Within ML-r2SCAN meta-GGA, the LaZn4/AlAs(001) metal-semiconductor junction is found to have an interface energy of 0.0 J/m².
Within ML-r2SCAN meta-GGA, the (100) surface of Ir2Si3 (space group C2/c) is found to have a work function of 4.7 eV.
NpBi2 (space group Cmce) was studied in ML-r²SCAN+rVV10, where its bulk modulus equals 57 GPa.
Within ML-r²SCAN+rVV10, rhombohedral Bi2MoTe2 (space group #166) is found to have a shear modulus of 16 GPa.